Rough figures, taken from calculations and perturbed at random.

Checked the approximate DFT-HSE06 pair binding energy (energy cost of separating the pair) for neutral pair from neutral constituents for a Ni–P defect pair (Ni(i)–P(Si)) in diamond cubic silicon (Fd-3m) and got about -0.1 eV.
Modelling a Si–N defect pair (Si(Sc)–N(O)) in bixbyite scandium oxide with approximate DFT-HSE06, one finds that the pair binding energy (energy cost of separating the pair) for neutral pair from neutral constituents is 4.35 eV.
Modelling a Zn–C defect pair (Zn(Ga)–C(Ga)) in wurtzite gallium nitride with approximate DFT-HSE06, one finds that the pair binding energy (energy cost of separating the pair) for neutral pair from neutral constituents is about 4.14 eV.
Note on a H–vacancy defect pair (H(i)–V(P)) in zinc-blende gallium phosphide (F-43m) (remark: v_P–H_i can rearrange into a lower defect; v_P can rearrange into a lower defect): pair binding energy (energy cost of separating the pair) for neutral pair from neutral constituents with approximate DFT-HSE06 is about 2.55 eV.
The approximate DFT-HSE06 number for the pair binding energy (energy cost of separating the pair) for neutral pair from neutral constituents of a H–Be defect pair (H(i)–Be(Al)) in zinc-blende aluminum arsenide is 2.81 eV.
For a C–Bi defect pair (C(i)–Bi(Si)) in c-silicon (remark: the host may rearrange around Bi_Si–C_i(0)), approximate DFT-HSE06 gives the pair binding energy (energy cost of separating the pair) for neutral pair from neutral constituents as about 1.15 eV.
In this work, the pair binding energy (energy cost of separating the pair) for neutral pair from neutral constituents for a Zr–Y defect pair (Zr(La)–Y(La)) in hexagonal lanthanum oxide (P-3m1) (remark: a level of Zr_La(0) may be missing) at the approximate DFT-HSE06 level is about 0.23 eV.
The approximate DFT-HSE06 functional places the pair binding energy (energy cost of separating the pair) for neutral pair from neutral constituents for interstitial H next to interstitial O in bixbyite In2O3 (Ia-3) at 0.6 eV.
Note on Hf on Y's site next to a vacancy of Y in cubic Y2O3 (Ia-3): pair binding energy (energy cost of separating the pair) for neutral pair from neutral constituents with approximate DFT-HSE06 is 3.87 eV.
The short answer is that the approximate DFT-HSE06 pair binding energy (energy cost of separating the pair) for neutral pair from neutral constituents for a S–O defect pair (S(C)–O(C)) in 4H-silicon carbide (P63mc) is 1.11 eV.
For the pair binding energy (energy cost of separating the pair) for neutral pair from neutral constituents of a vacancy–Si defect pair (V(As)–Si(In)) in CuAu-I ordered InGaAs2 (P-4m2, alloy with ordered site occupancy) (remark: the host may rearrange around Si_In–v_As(0)), approximate DFT-HSE06 yields -0.11 eV.
Going by approximate DFT-HSE06, the pair binding energy (energy cost of separating the pair) for neutral pair from neutral constituents for Mg on Si's site next to interstitial Na in alpha-quartz SiO2 (P3221) (remark: the host may rearrange around Mg_Si(0)) should be 6.6 eV.
